These calculated values have been blurred a little, so none is exact

| Compound | Space group | System | Method | Remark | Result |
|---|---|---|---|---|---|
| polar orthorhombic HfO₂ | Pca2₁ | nearest-neighbor Mg_Hf–Si_Hf pair | approximate HSE06 hybrid DFT | the host may rearrange around Mg_Hf–Si_Hf(0) | transition level below conduction band (0/-2) 4.78 eV |
| zinc-blende InP | - | nearest-neighbor Si_In–V_P pair | approximate HSE06 hybrid DFT | at or just beyond a band edge in HSE06 | transition level below conduction band (0/-1) -0.26 eV |
| 4H-SiC | P6₃mc | nearest-neighbor Mg_Si–Oᵢ pair | approximate HSE06 hybrid DFT | - | transition level below conduction band (0/-1) 1.76 eV |
| wurtzite AlN | P6₃mc | nearest-neighbor Ge_Al–O_N pair | approximate HSE06 hybrid DFT | - | transition level below conduction band (+2/0) 2.82 eV |
| beta-Ga2O3 | C2/m | Fe on Ga's site next to Zn on Ga's site | approximate HSE06 hybrid DFT | - | transition level below conduction band (+2/+1) 3.71 eV |
| HfZrO4 | Pc | La on Zr's site next to Sr on Hf's site, an ordered alloy | approximate HSE06 hybrid DFT | - | transition level below conduction band (-1/-3) 4.02 eV |
| sinoite (Si₂N₂O) | - | point defect B_Si | approximate HSE06 hybrid DFT | - | transition level below conduction band (0/-1) 5.64 eV |